Al (100) contact to 1L WSSe (S side down) by ML-r2SCAN+rVV10 → W$_{ad}$ (unrelaxed) 0.4 J m-2
orthorhombic GaNb$_3$O$_9$ [Pmc2$_1$], (120) face by ML-r2SCAN → surface energy per unit area 0.8 J m-2